These calculated values have been blurred a little, so none is exact

formula & space group & system & theory & remark & result \\
\hline
SiC & F-43m & Sn migration by the interstitial mechanism, 3C, charge +2 & approximate HSE06 & The final single points moved r2SCAN's barrier by +0.29 eV, so it depends on the k-points, or on which electronic state a run finds; In r2SCAN another form that isn't compact lies up to 0.3 eV below the one that the barrier counts from; At the lowest form or the saddle a carrier is only weakly bound, and spreads over much of the supercell; At the highest saddle the closed shell isn't the lowest electronic state & migration barrier (in all three dimensions) 3.97 eV \\
CoSi2 & Fm-3m & Ta_Co–V_Co complex, fluorite-type & approximate r2SCAN & - & rate-limiting migration barrier (in all three dimensions) 3.03 eV \\
ZnSe & - & Mo on interstitial sites, q = +1, zinc-blende, unpaired electrons: 1 & approximate r2SCAN & The search reached its limit of time before it had tried every likely hop, so a lower path is likelier than usual; If the spin changes on the way, to 3 unpaired electrons, the barrier in r2SCAN could be as low as 0.98 eV; If the spin changes on the way, to 5 unpaired electrons, the barrier in r2SCAN could be as low as 0.67 eV & hopping barrier for long-range diffusion (in all three dimensions) 1.7 eV \\
SrTiO3 & I4/mcm & interstitial Ni diffusion, tetragonal, charge +2 & approximate r2SCAN & At the highest saddle the closed shell isn't the lowest electronic state; If the spin changes on the way, to 2 unpaired electrons, the barrier in r2SCAN could be as low as 1.77 eV; If the spin changes on the way, to 2 unpaired electrons, the barrier in HSE06 could be as low as 1.78 eV & kinetic barrier to long-range diffusion (in all three dimensions) 2.43 eV \\